Estimated by a model fitted to DFT

formula  symmetry  case  functional  remark  result
bixbyite In2O3  Ia-3  W_In-Cr_i pair  surrogate HSE06  shallow levels aren't counted  ε(+5/+3) above the valence band maximum 1.18 eV
C-type Y2O3  -  nearest-neighbor pair of a nitrogen atom occupying an oxygen site and iron on the yttrium site  ML-estimated HSE06  shallow levels aren't counted  +5/+4 level, VBM-referenced 0.01 eV
orthorhombic Si2N2O  -  complex of substitutional S on the O sublattice and Sr substituting for Si  ML-HSE06  shallow levels aren't counted  +1/0 level, VBM-referenced 1.68 eV
monoclinic HfO2  -  extra, interstitial F atom beside La in place of one Hf atom  surrogate HSE06  shallow levels aren't counted  +1/0 thermodynamic level (from VBM) 0.41 eV
zinc-blende GaAs  -  single F interstitial next to a single Mn atom replacing Ga  surrogate HSE06  shallow levels aren't counted  ε(0/-1) above the valence band maximum 0.36 eV
beta-Si3N4  -  K on Si's site next to a vacancy of Si  ML-predicted HSE06  shallow levels aren't counted  transition level above valence band (-3/-4) 3.57 eV
rutile SnO2  -  first-neighbour pair formed by the I-on-O substitution and Ni at an interstitial site  ML-predicted HSE06  shallow levels aren't counted  +3/+2 ionization level above the VBM 1.57 eV
wurtzite ZnO  -  Zr at a Zn site paired with interstitial N  ML-HSE06  shallow levels aren't counted  ε(+2/+1) referenced to the valence band edge 0.43 eV
C  Fd-3m  Li_i defect directly beside substitutional Mo on the C site  estimated HSE06  shallow levels aren't counted  transition level above valence band (+2/+1) 1.75 eV
rhombohedral perovskite LaAlO3  -  Al_La-Sc_Al pair  ML-HSE06  shallow levels aren't counted  ε(+1/0) above the valence band maximum 0.48 eV
zinc-blende GaP  -  Se on P's site next to interstitial Mn  ML-HSE06  shallow levels aren't counted  (+1/0) level measured from the valence band maximum 1.78 eV
wurtzite AlN  -  Sn in place of one Al atom beside a Ga atom occupying an Al site  ML-estimated HSE06  shallow levels aren't counted  thermodynamic charge transition level (+1/-1) from the valence band 4.49 eV
α-quartz SiO2  P3221  complex of aluminum replacing a silicon atom and cadmium replacing a silicon atom  ML-HSE06  shallow levels aren't counted  +1/0 thermodynamic level (from VBM) 0.58 eV
diamond cubic Si  Fd-3m  nearest-neighbor pair of tin in place of one silicon atom and chlorine replacing a silicon atom  estimated HSE06  shallow levels aren't counted  (+1/0) level measured from the valence band maximum 0.98 eV
cubic BAs  -  Ag on B's site next to Zn on B's site  surrogate HSE06  shallow levels aren't counted  -1/-2 level, VBM-referenced 1.12 eV
θ-Al2O3  C2/m  nearest-neighbor pair of an Al vacancy and substitutional Nb on the Al sublattice  ML-predicted HSE06  shallow levels aren't counted  transition level above valence band (0/-1) 1.46 eV
bulk hexagonal BN  -  complex of a C_B substitution and a Hf_B substitution  ML-HSE06  shallow levels aren't counted  +2/+1 charge-state transition energy above the VBM 2.5 eV
hafnon, HfSiO4  -  Ge atom occupying a Si site beside a Br atom occupying an O site  ML-predicted HSE06  shallow levels aren't counted  transition level above valence band (+2/+1) 0.41 eV
SiGe, ordered as zinc blende (the real alloy is random)  -  nearest-neighbor pair of a hydrogen atom at an interstitial site and a Sb_Si substitution  ML-estimated HSE06  shallow levels aren't counted  location of ε(+2/0) above the valence band edge 0.06 eV
zinc-blende CdTe  -  one As atom in place of a host Cd atom paired with one Ti atom in place of a host Cd atom at nearest-neighbour distance  ML-predicted HSE06  shallow levels aren't counted  +1/0 thermodynamic level (from VBM) 1.16 eV
β-Ga2O3  -  complex of one N atom in an interstitial position and Al on the Ga sublattice at nearest-neighbour separation  ML-predicted HSE06  shallow levels aren't counted  ε(+3/+2) above the valence band maximum 0.22 eV
wurtzite GaN  -  Li on Ga's site next to interstitial O  ML-HSE06  shallow levels aren't counted  thermodynamic charge transition level (+2/+1) from the valence band 0.02 eV
3C-SiC  F-43m  Cl on C's site next to a vacancy of C  ML-HSE06  shallow levels aren't counted  energy of the +5/+4 transition above the valence band top 0.19 eV
argutite (GeO2)  -  C on O's site next to Sr on Ge's site  estimated HSE06  shallow levels aren't counted  location of ε(+4/+2) above the valence band edge 1.52 eV